Estimates, from a fitted model

For each compound: ML-estimated band gap [eV]; ML-estimated Debye temperature θ_D [K]; ML-estimated energy of formation [eV/atom]; ML-estimated volume per atom [Å³]; ML-estimated T_m [kelvin]
ScAg₀.₂₆Cu₀.₇₄P₂Se₆, 1.52, 190, -0.64, 24, 1051
ZnIn₂Se₂.₆₄Te₁.₃₆, 1.72, 190, -0.64, 29, 1217
ZnIn₂Se₃Te, 1.72, 200, -0.65, 28, 1259
Pt₀.₇₇₆Co₀.₁₉₄S₂, 0.79, 290, -0.40, 17.9, 1247
Fe0.13Ni0.87Pr2O4, 2.86, 380, -2.97, 13.2, 2030
Ag₂ZnSnTe₄, 0.78, 170, -0.25, 31, 964
LaMnVO₅, 2.01, 400, -2.88, 13.3, 1566
SrOF, 4.79, 390, -3.25, 15.0, 1600
LaTe₃In, 0.71, 180, -1.12, 33, 1212
SrScCuTe₃, 1.02, 200, -1.27, 28, 1392
AgGdTe₂, 1.10, 180, -1.04, 29, 1358
Cd₀.₈₈Hg₀.₁₂Se, 1.24, 180, -0.66, 28, 1375
BaGdTl₀.₂Cu₀.₈Se₃, 1.85, 210, -1.77, 27, 1509
GeS₀.₂Te₀.₈, 0.65, 210, -0.23, 26, 844
Y4V2O11, 2.98, 470, -3.42, 13.2, 1989
Al₃TlO₆, 3.93, 540, -2.79, 10.7, 1782
Eu(AsSe₂)₂, 1.31, 180, -0.74, 26, 898
C₂SeCl₂N₂, 3.22, 170, 0.23, 19.9, 351
CeFePSe, 0.25, 290, -1.35, 20, 1728
Er₂Sn₂S₇, 1.76, 280, -1.34, 22, 1369
KCuC₃S₃N₃, 2.85, 210, -0.01, 19.5, 539
Li₃WCl₀.₃Br₀.₇O₄, 4.97, 310, -2.29, 14.3, 1098
SrSc2O4, 5.49, 580, -3.73, 12.6, 2392
Cs2SeBr6, 2.19, 130, -1.08, 34, 899
K₂.₉Li₀.₁MoO₄F, 4.62, 270, -2.35, 18.1, 1033
PrTlGe3SeS5, 1.74, 220, -0.83, 24, 1026
BaSiAg2Se4, 1.79, 180, -0.90, 26, 1191
Ga₁.₂In₂.₈SnS₇, 2.35, 230, -0.73, 24, 1136
LaMgPO, 2.11, 400, -2.34, 19.2, 2023
Rb2AgAuBr6, 1.41, 120, -1.00, 33, 731
In0.5Al1.5CdSe4, 2.66, 220, -0.90, 26, 1332
Cu₀.₀₅₄Ag₀.₁₂₆HfSe₂, 0.93, 200, -1.33, 24, 1720